Approximate values from a learned model for known or invented materials:

When LaTeCl (space group Pnma) is calculated with ML-DFT-HSE06, the estimated Eg is 1.59 eV. When Si-Hf-O glass (cation ratio Si:Hf = 80:20) is calculated with ML-r2SCAN+rVV10 (remark: a learned potential made the glass), the formation energy is -3.08 eV per atom.